However they are worded, all statements below give machine-learned estimates of the named method's results, not calculations or measurements. Some random noise has been added.

For Be on a host lattice site at the interface of Sc on SiGe(110) (remark: an idealized interface), we find the ML-r2SCAN meta-GGA dopant segregation energy (positive if the dopant prefers the semiconductor interior to every interface site) to be -1.0 eV.
The ML-HSE06 hybrid DFT functional places the binding energy E<sub>b</sub> for neutral pair from neutral constituents (positive if bound) for C on As's site next to Ni on B's site in cubic BAs (F-43m) at 1.3 eV.
Entry for the interface between Rh(111) and lithium niobate-type LiTaO₃(10-10) containing 7.1 atoms of F per square nanometre (remark: not checked against measurements): ML-r2SCAN meta-GGA relaxed adhesion energy (work per area to split the interface, minimized over which surface keeps the impurity) = about 1.33 J/m2.
Based on ML-HSE06 hybrid DFT, the binding energy for one O atom in place of a host Se atom and one B atom in place of a host Mo atom in adjacent positions in the ML MoSe₂ lattice (remark: all defects neutral) is estimated at about 0.2 eV.
As for the Ag/SiGe(001) heterointerface hosting interstitial N (remark: an idealized interface), the segregation energy per atom (most stable interface position minus a position inside the semiconductor) with ML-r2SCAN meta-GGA comes out at -0.67 eV.
For the interface segregation energy (lowest-energy interface site minus semiconductor bulk site) for the Re/SiGe(110) heterointerface hosting the B-on-Si substitution (remark: an idealized interface), the ML-r2SCAN meta-GGA value is -0.8 eV.
The ML-HSE06 hybrid DFT value of the pairing energy for neutral pair from neutral constituents (positive means attraction) for the (P(O) + Cl(i)) complex in hexagonal lanthanum oxide (P-3m1, no. 164) is 0.45 eV.
Our ML-r2SCAN meta-GGA estimate of the energy of segregation (dopant at the optimal interface site minus dopant in the semiconductor) for Mn at an interstitial site at the junction of AuAl₂ (fluorite type) and Si(001) (remark: an idealized interface) is -2.0 eV.
Applied to interstitial B next to interstitial Ru in wurtzite GaN (P63mc), ML-HSE06 hybrid DFT gives the binding energy (positive if they attract) (between neutral defects) as 2.1 eV.
ML-r2SCAN+rVV10 puts the relaxed work of separation for Ag(111)/HfO₂(101) (tetragonal zirconia type) with 8.9e14 Cl atoms per square centimetre between film and substrate (remark: this method failed a lab check: a work of adhesion's change between two substrates) at 0.5 J/m2.
In the case of the complex formed by a substitutional In impurity and the Nb interstitial in diamond-cubic germanium (No. 227), the Eb for neutral pair from neutral constituents (positive = bound) from ML-HSE06 hybrid DFT is about 1.22 eV.
Modelling the yttrium-vacancy pair (Y(Ti)–Vac(O)) in anatase (TiO2) with ML-HSE06 hybrid DFT, one finds that the E_bind (neutral defects, positive means attraction) is 2.81 eV.
